Predictions of a model fitted to DFT for real and hypothetical materials.

| Compound | Symmetry | Theory | Fröhlich α (holes) |
|---|---|---|---|
| La2Y3Ag5Te2Pb3S11 | P21 | ML-r2SCAN+rVV10 and r2SCAN | 1.4 |
| Cs3Sr3GaP4 | P63mc | ML-r2SCAN+rVV10 and r2SCAN | 1.7 |
| Ba3CaHf4O12 | Pm | ML-r2SCAN meta-GGA | 4 |
| NaLaP4O12 | C2/c | ML-r2SCAN meta-GGA | 13 |
| YNiAs | F-43m | ML-r2SCAN meta-GGA | 0.15 |
| Ga2MoO6 | P2/c | ML-r2SCAN+rVV10 and r2SCAN | 4 |
| BrO3 | P-1 | ML-r2SCAN+rVV10 and r2SCAN | 6 |
| Hf5Ge2Si3O20 | I41/amd | ML-r2SCAN meta-GGA | 6 |
| PdSO3 | C2/m | ML-r2SCAN meta-GGA | 1.5 |
| Ba2CaSnS4 | P2/m | ML-r2SCAN+rVV10 and r2SCAN | 2.6 |
| Zn2Ge3O8 | P-1 | ML-r2SCAN meta-GGA | 5 |
| ZnP2 | P21/c | ML-r2SCAN meta-GGA | 0.17 |
| CuWO4 | I41md | ML-r2SCAN meta-GGA | 3 |
| Na2Li4Mn3AlP5 | C2/c | ML-r2SCAN meta-GGA | 1.4 |
| Sr3HgSn4O12 | Cmcm | ML-r2SCAN meta-GGA | 5 |
| Rb2CaGe2Ir2S9 | Cc | ML-r2SCAN meta-GGA | 2.9 |
| Zn3Ga2S6 | R3 | ML-r2SCAN meta-GGA | 1.8 |
| La2CuSe4 | P21/c | ML-r2SCAN meta-GGA | 1.7 |
| Sm8Al4Sb3AsO12 | I4mm | ML-r2SCAN meta-GGA | 1.5 |
| Ca2BaSi3O9 | Pnnm | ML-r2SCAN meta-GGA | 11 |
| AlS2 | P21/c | ML-r2SCAN+rVV10 and r2SCAN | 1.2 |
| K2InP2S7 | C2/m | ML-r2SCAN+rVV10 and r2SCAN | 4 |
| Cs2Te2PtS3 | Fmmm | ML-r2SCAN+rVV10 and r2SCAN | 2.9 |
| Mg3HgO4 | P-43m | ML-r2SCAN meta-GGA | 4 |
| HfTeO5 | C2/c | ML-r2SCAN meta-GGA | 4 |
| ZnAl4As4S | R3m | ML-r2SCAN meta-GGA | 0.5 |
| Ca2Al2InGaS8 | Cmcm | ML-r2SCAN meta-GGA | 3.0 |
| YNiSb | F-43m | ML-r2SCAN meta-GGA | 0.13 |
| Cd3O2I2 | P21/c | ML-r2SCAN meta-GGA | 3.2 |
| As2F7 | P21/m | ML-r2SCAN+rVV10 and r2SCAN | 13 |
| BaDyAlTe4 | P4/nbm | ML-r2SCAN+rVV10 and r2SCAN | 1.3 |
| CsSbBrF3 | I-42m | ML-r2SCAN meta-GGA | 10 |